Estimated by a model fitted to DFT

In(101) on a SnSe(111) [Cmcm] substrate by estimated r²SCAN+rVV10 (remark: this method failed a lab check: work of separation) => interfacial work of separation 0.63 J/m^2